None of the values below was calculated or measured; each is a machine-learned estimate of what the named method would yield. Some random noise has been added.

Estimated pair binding energy (neutral charge states, negative if unbound) for the Fe_i defect and Bi substituting for O in adjacent positions in the tetragonal SrTiO3 lattice (ML-estimated HSE06): about 1.6 eV.
For the nearest-neighbour pair of an empty B lattice site and one Ba atom in place of a host B atom in cubic BN, the pair binding energy (energy of the isolated neutral defects minus that of the neutral pair) at the ML-estimated HSE06 level of theory is 3.4 eV.
With ML-estimated HSE06, the defect-pair binding energy for the Co interstitial directly beside Nb at an interstitial site in Si (Fd-3m) (remark: all defects neutral) is 1.63 eV.
For a complex of an interstitial vanadium atom and a single As atom replacing Ge at nearest-neighbour separation in germanium, we find the ML-estimated HSE06 binding energy (separated minus paired, all defects neutral) to be 0.7 eV.
ML-estimated r2SCAN+rVV10 | Cd(0001) deposited over Al at 5.9 atoms per nm² on B-ended HfB2(0001) (aluminium diboride structure) (remark: this method has passed no lab check, and failed one on pairs that react) | relaxed work of adhesion | 1.98 J/m²
The segregation energy (energy change on moving the dopant from inside the semiconductor to its most stable interface site) that ML-estimated r2SCAN assigns to the Ti interstitial at the junction of Li (bcc) and SiGe(001) (remark: an idealized interface) is -0.53 eV.
Q: What is the ML-estimated r2SCAN segregation energy (minimum dopant energy over interface sites minus its energy within the semiconductor) for the amorphous Al2Ti2O7/Si(001) heterointerface hosting a single Cu interstitial (remark: an idealized interface; a learned potential made the glass)? A: -0.1 eV.
The ML-estimated r2SCAN result for the best-site segregation energy (interface minus semiconductor interior) of Zn at a site normally held by Si at the boundary between Si(111) and a film of ScSi (CrB type) (remark: an idealized interface) is -2.1 eV.
For an interstitial vanadium atom paired with substitutional La on the C site at nearest-neighbour distance in diamond (remark: all defects neutral), the defect-defect binding energy expected from ML-estimated HSE06 is 5.78 eV.
